formula; symmetry; theory; remark; estimated VBM–CBM gap [eV]
monoclinic Rb₂CuPt₂O₆; P2₁/c; ML-HSE06; -; 3.11
triclinic K₂BeGeTe₄; P-1; ML-HSE06; -; 1.37
orthorhombic Ca₂In₈O₁₅; Cmm2; ML-HSE06; -; 2.41
monoclinic Ti₃Pd₂Te₈; C2/m; ML-HSE06; -; 0.00
monoclinic ZrNiO; P2₁/m; ML-HSE06; -; 0.00
MoO2F2; P-3; ML-HSE06; -; 4.67
hexagonal Ba₄Sr₆P₅N₁₅; P-6c2; ML-DD-RSH-CAM with spin-orbit coupling; -; 3.26
Cu2AuTaGe4; P-42m; ML-DD-r2SCANH with spin-orbit coupling; -; 0.47
monoclinic CaIn₂O₄; P2₁/c; ML-HSE06; -; 2.95
rhombohedral CsNaLiBr₃; R-3; ML-HSE06; -; 5.53
tetragonal RbNaBa₄Ta₆O₂₀; P4mm; ML-HSE06; -; 3.24
triclinic BaCdSn₂O₆; P-1; ML-HSE06; -; 3.36
rhombohedral Ba₄Rh₃TaO₁₂; R-3m; ML-HSE06; -; 0.89
PtTa8C4S8; R-3m; ML-HSE06; -; 0.00
orthorhombic BaAgYTe₂S; Cmcm; ML-HSE06; -; 1.47
rhombohedral SrPtO₃; R-3c; ML-HSE06; -; 1.52
Mn2Zn2Mo3Se3O16; Pm; ML-HSE06; -; 3.39
Cr6US8; R-3; ML-HSE06 with spin-orbit coupling; -; 0.55
triclinic Cs₂K₂Rb₂CoBP₄; P-1; ML-DD-r2SCANH with spin-orbit coupling; -; 1.90
tetragonal SrAg₂GeS₄; I-42m; ML-QSGW; -; 2.18
rhombohedral CaSc₂ZrTeS₅; R3; an ML model of an optimally tuned hybrid with spin-orbit coupling; -; 2.02
monoclinic C₂H₁₂BI₃N₂; P2₁/m; ML-HSE06; -; 2.98
Am6Nd2O10NF; P2/m; ML-HSE06; 4f levels left out; 1.61
GaSF; P63mc; ML-HSE06; -; 4.25